ML estimates for real and hypothetical materials (not first-principles results).

ML-GW (G0W0 from r2SCAN) predicts that BeMg4Te5 (I-4, #82) has an estimated band gap of 4.1 eV.
ML-hybrid DFT (HSE06) gives AsPSr (Amm2, #38) an estimated band gap of 0.0 eV.
ML-hybrid DFT (HSE06) predicts that Dy4In3NaSe8 (P-6m2, #187) (remark: 4f levels left out) has an estimated band gap of 1.1 eV.
ML-G0W0 with spin-orbit coupling gives ordered CaHf0.5Zr0.5O3 (R3, #146) an estimated band gap of 7.0 eV.
ML-DD-RSH-CAM with spin-orbit coupling gives MgWN2 (I-42d) an estimated band gap of 0.7 eV.
ML-hybrid DFT (HSE06) gives lithium titanium phosphate (C2, #5) an estimated band gap of 4.6 eV.
ML-GW (G0W0 from r2SCAN) gives Ca3NaRaSb4Sn3 (P1, #1) an estimated band gap of 0.7 eV.
ML-hybrid DFT (HSE06) predicts that Ag2Al10Cl2MgO16 (P3m1, #156) has an estimated band gap of 4.1 eV.
ML-hybrid DFT (HSE06) predicts that Zr2TiCoPd4O12 (P21/c) has an estimated band gap of 1.0 eV.
ML-hybrid DFT (HSE06) gives Br12Ca7Te (Pnnm, #58) an estimated band gap of 4.7 eV.
ML-HSE06 with spin-orbit coupling gives InGaSnGeTe5 (P4mm) an estimated band gap of 0.2 eV.
ML-G0W0 with spin-orbit coupling gives Ag2MgS4Te (I-4, #82) an estimated band gap of 1.6 eV.
ML-hybrid DFT (HSE06) gives C5H13ClN2O (P21, #4) an estimated band gap of 6.7 eV.
ML-hybrid DFT (HSE06) predicts that FeHf6N4 (Cmcm, #63) has an estimated band gap of 0.0 eV.
ML-GW (G0W0 from r2SCAN) predicts that K2O4Re (I4/mmm, #139) has an estimated band gap of 1.2 eV.
ML-hybrid DFT (HSE06) predicts that H12La12N2O16Yb2 (P-1, #2) has an estimated band gap of 3.7 eV.